Estimates from a network trained on simulations for real and hypothetical materials.

| Compound | Symmetry | Theory | Result |
|---|---|---|---|
| trigonal Al₁₅La₈N₅V₈ | P3m1 | ML-r²SCAN | average interband dielectric loss factor ε″ over the 800–2500 nm band 38 |
| Pt(111) deposited on TiIr₃(100) | - | ML-r²SCAN+rVV10 | work function difference (Pt minus TiIr₃) 0.8 eV |